These calculated values have been blurred a little, so none is exact

- beta-Ga2O3, interstitial H atom next to Si incorporated on the Ga sublattice (H_i–Si_Ga): approximate HSE charge-state transition level (0/2+) referenced to the VBM 4.06 eV
- m-HfO2, Ta incorporated on the Hf sublattice next to Ca incorporated on the Hf sublattice (Ta_Hf–Ca_Hf): approximate HSE (remark: the host may rearrange around Ca_Hf–Ta_Hf(+1)) charge-state transition level (−/+) referenced to the VBM 0.83 eV
- α-quartz SiO2 [P3_221], interstitial H atom next to S incorporated on the O sublattice (H_i–S_O): approximate HSE (remark: the host may rearrange around S_O–H_i(+2)) charge-state transition level (+/2+) referenced to the VBM 0.9 eV
- sinoite (Si2N2O), P incorporated on the Si sublattice next to P incorporated on the Si sublattice (P_Si–P_Si): approximate HSE charge-state transition level (2−/0) referenced to the VBM 5.25 eV
- monoclinic ZrO2 [P2_1/c], Ge incorporated on the Zr sublattice next to Ca incorporated on the Zr sublattice (Ge_Zr–Ca_Zr): approximate HSE (remark: the host may rearrange around Ca_Zr–Ge_Zr(0)) charge-state transition level (2−/0) referenced to the VBM 1.34 eV
- zinc-blende ZnSe [F-43m], vacancy of Zn next to a vacancy of Zn: approximate HSE (remark: v_Zn–v_Zn can rearrange into a lower defect) charge-state transition level (3−/2−) referenced to the VBM 1.46 eV
- α-GaN, Ge incorporated on the Ga sublattice next to Ca incorporated on the Ga sublattice (Ge_Ga–Ca_Ga): approximate HSE charge-state transition level (0/+) referenced to the VBM 0.23 eV
- cubic Sc2O3 [Ia-3], vacancy on the Sc sublattice next to Zr incorporated on the Sc sublattice (V_Sc–Zr_Sc): approximate HSE (remark: the host may rearrange around Zr_Sc–v_Sc(+1)) charge-state transition level (2−/+) referenced to the VBM 1.98 eV
- 4H-SiC [P63mc], B on C's site next to interstitial C: approximate HSE (remark: B_C–C_i(+1) has rearranged away from the named sites) charge-state transition level (−/+) referenced to the VBM 3.25 eV
- diamond cubic Si [Fd-3m], substitutional Zn next to substitutional Sb (Zn_Si–Sb_Si): approximate HSE charge-state transition level (−/0) referenced to the VBM 0.16 eV
- ordered Hf0.5Zr0.5O2 [Pc], F incorporated on the O sublattice next to Al incorporated on the Hf sublattice (F_O–Al_Hf), ordered alloy: approximate HSE charge-state transition level (2−/−) referenced to the VBM 5.28 eV
- alpha-Al2O3 [R-3c], Mg on Al's site next to Zr on Al's site: approximate HSE charge-state transition level (2−/−) referenced to the VBM 8.52 eV
- hafnon (HfSiO4), interstitial H atom next to a vacancy on the Hf sublattice (H_i–V_Hf): approximate HSE (remark: the host may rearrange around v_Hf–H_i(+1)) charge-state transition level (−/+) referenced to the VBM 1.36 eV
- diamond (C), substitutional Sn next to substitutional B (Sn_C–B_C): approximate HSE charge-state transition level (0/+) referenced to the VBM 0.93 eV
- ZrSiO4 [I41/amd], La on Zr's site next to Y on Zr's site: approximate HSE charge-state transition level (−/0) referenced to the VBM 0.66 eV
- α-quartz GeO2, interstitial H atom next to Al incorporated on the Ge sublattice (H_i–Al_Ge): approximate HSE charge-state transition level (0/+) referenced to the VBM 0.44 eV